# Learned estimates of DFT results (not calculations)

* hexagonal intermetallic Mg4Rh2AlZn in P-6m2: ML-DFT-r2SCAN volume 17.1 Å3/atom
* trigonal La6ZnGe2Se14 in P3: ML-DFT-r2SCAN E(VB) − E(VB−1) 0.018 eV